Calculated results with some random noise added

We ran approximate HSE06 on the Zr_Hf-V_Hf pair in monoclinic HfO2 (remark: the host may rearrange around Zr_Hf–v_Hf(+1); a lower state of Zr_Hf–v_Hf(+1) may be missing; v_Hf(+1) can rearrange into a lower defect; the host may rearrange around v_Hf(+1); a lower state of v_Hf(+1) may be missing) and found that its binding energy for Zr_Hf(0) + v_Hf(+1) → Zr_Hf–v_Hf(+1) is 0.23 eV.